{"formula": "cubic CdSe(110) on a HgI2(001) substrate", "xc": "ML-r2SCAN+rVV10 with HSE06 band edges", "CBO (CdSe relative to HgI2) [eV]": -0.02}
{"formula": "CaTiO3(100) on an AuBr(001) substrate", "xc": "ML-r2SCAN+rVV10 with HSE06 band edges", "CBO (CaTiO3 relative to AuBr) [eV]": -0.12}
{"formula": "ferroelectric orthorhombic ZrO2(100) on a cubic ZrO2(110) substrate, coincidence cell 2", "xc": "ML-r2SCAN+rVV10 with HSE06 band edges", "CBO (film relative to the substrate) [eV]": 0.08}
{"formula": "CaGa2As2(10-14) on a tetragonal ZrO2(001) substrate", "xc": "ML-r2SCAN+rVV10 with HSE06 band edges", "CBO (CaGa2As2 relative to ZrO2) [eV]": -0.04}